Rough figures, taken from calculations and perturbed at random.

Here the association energy (isolated defects minus complex) for neutral pair from neutral constituents for a Hf–F defect pair (Hf_{Al}–F_{O}) in theta-alumina is given by approximate HSE06 as 1.30 eV.
In approximate HSE06, the association energy (isolated defects minus complex) for neutral pair from neutral constituents associated with Be on Ga's site next to Zn on Ga's site in CuAu-I ordered InGaAs2 (P-4m2, an ordered alloy) is -0.56 eV.
With exchange and correlation described by approximate HSE06, the association energy (isolated defects minus complex) for neutral pair from neutral constituents for O on N's site next to O on N's site in Si2N2O (Cmc21) (remark: the host may rearrange around O_N–O_N(0)) is 2.38 eV.
With exchange and correlation described by approximate HSE06, the association energy (isolated defects minus complex) for neutral pair from neutral constituents for a P–Ge defect pair (P_{Si}–Ge_{Si}) in diamond cubic silicon (Fd-3m) is about -0.2 eV.
For La on Hf's site next to Si on Hf's site in HfZrO4 (Pc, an ordered alloy), approximate HSE06 gives the association energy (isolated defects minus complex) for neutral pair from neutral constituents as 0.94 eV.
The approximate HSE06 value of the association energy (isolated defects minus complex) for neutral pair from neutral constituents for a Si–Be defect pair (Si_{Sb}–Be_{Ga}) in zinc-blende gallium antimonide (F-43m) is about -0.62 eV.
For N on O's site next to P on Si's site in alpha-quartz SiO2 (P3221), the association energy (isolated defects minus complex) for neutral pair from neutral constituents at the approximate HSE06 level of theory is 4.86 eV.
